Predictions of a model fitted to DFT for real and hypothetical materials (not calculations).

crystal & space group & theory & estimated least direct gap slope with log volume [eV] \\
\hline
Al2InBiSe6 & C2/c, no. 15 & ML-r²SCAN & -1.05 \\
Zn2ZrTeO6 & C2/c & ML-r2SCAN+U & -0.75 \\